Estimated by a model fitted to DFT

Task: estimate the ML-predicted r²SCAN+rVV10 result for Pm-3m NdCd(111) on Im-3m W(111).
Answer: work of separation 3.37 J m⁻²

Task: estimate the ML-predicted r²SCAN+rVV10 result for P63/mmc CaIn2P2(0001) on Pnma TaVO5(010).
Answer: work of separation 1.18 J m⁻²

Q: What does ML-predicted r²SCAN+rVV10 give for hexagonal NbSe2(0001)/hexagonal Mg(10-11)?
A: The work of separation is 1.48 J m⁻².

Q: What does ML-predicted r²SCAN+rVV10 give for cubic PtSn2(111)/monoclinic Cu2SnS3(010) (remark: this method failed a lab check: work of separation)?
A: The work of separation is 0.93 J m⁻².